Machine-learning estimates, not calculations

theta-aluminum(III) oxide, complex of a molybdenum-for-aluminum substitution and potassium at an interstitial site / surrogate DFT-HSE06 (remark: shallow levels aren't counted) / trap level E$_t$ − E$_v$ (+/2+): 3.13 eV
indium monophosphide (InP), complex of a vacant phosphorus site and nickel at an interstitial site / estimated DFT-HSE06 (remark: shallow levels aren't counted) / trap level E$_t$ − E$_v$ (2+/3+): 0.11 eV
tetragonal germanium(IV) oxide, complex of a niobium-for-germanium substitution and an antimony-for-germanium substitution / ML-estimated DFT-HSE06 (remark: shallow levels aren't counted) / trap level E$_t$ − E$_v$ (+/2+): 3.66 eV
monoclinic hafnium(IV) oxide, complex of copper at an interstitial site and lithium at an interstitial site / estimated DFT-HSE06 (remark: shallow levels aren't counted) / trap level E$_t$ − E$_v$ (3+/4+): 0.46 eV
hexagonal lanthanum sesquioxide (space group P$\bar{3}$m1), complex of a niobium-for-lanthanum substitution and a tellurium-for-oxygen substitution / ML-estimated DFT-HSE06 (remark: shallow levels aren't counted) / trap level E$_t$ − E$_v$ (4-/3-): 5.3 eV
3C-carborundum, complex of a boron-for-carbon substitution and a gallium-for-silicon substitution / ML-DFT-HSE06 (remark: shallow levels aren't counted) / trap level E$_t$ − E$_v$ (2-/-): 1.95 eV
hafnium zirconate (HfZrO$_4$) (space group Pc), complex of a strontium-for-hafnium substitution and a zinc-for-hafnium substitution, ordered arrangement of the alloy atoms / surrogate DFT-HSE06 (remark: shallow levels aren't counted) / acceptor ionization energy (-/0): 1.14 eV
cubic ceric oxide, complex of a sodium-for-cerium substitution and an antimony-for-cerium substitution / ML-DFT-HSE06 (remark: shallow levels aren't counted) / trap level E$_t$ − E$_v$ (2-/0): 1.28 eV
zinc monoxide (ZnO), complex of a phosphorus-for-oxygen substitution and chlorine at an interstitial site / ML-predicted DFT-HSE06 (remark: shallow levels aren't counted) / trap level E$_t$ − E$_v$ (0/+): 1.09 eV
bixbyite In2O3 (space group Ia-3), C on In's site next to interstitial Cu / surrogate DFT-HSE06 (remark: shallow levels aren't counted) / trap level E$_t$ − E$_v$ (+/2+): 2.31 eV
calcium difluoride (CaF$_2$) (space group Fm$\bar{3}$m), complex of a chlorine-for-fluorine substitution and a rhenium-for-calcium substitution / ML-DFT-HSE06 (remark: shallow levels aren't counted) / trap level E$_t$ − E$_v$ (+/2+): 4.36 eV
zinc-blende AlAs (space group F-43m), Te on As's site next to interstitial F / ML-predicted DFT-HSE06 (remark: shallow levels aren't counted) / trap level E$_t$ − E$_v$ (0/2+): 0.14 eV